Estimates, from a fitted model

Columns: ML-estimated thermal conductivity [W/(m K)]; ML-estimated formation enthalpy [eV per atom]; ML-estimated melting point [kelvin]; ML-estimated Debye temperature [K]; ML-estimated bulk modulus [GPa]
FeSiPd = 6.2 -0.44 1349 346 170
NbTe8 = 5.5 -0.19 904 156 29
MgS3 = 2.91 -0.9 895 340 37
LaSbPtS4O9 = 2.10 -1.6 930 262 42
CeOSbSe1.4Te0.6 (P4/nmm) = 0.68 -1.7 1344 197 58
AsS3Si = 2.50 -0.50 729 216 15
PSe2 = 2.84 -0.16 663 157 16
Tb3Cu5O12 = 4.41 -2.0 1663 443 150